ML-r2SCAN gives tetragonal Ca₉Cd₃Te₃Se₈S [I4̄2m] a F_vib(298 K) of -40 meV per atom.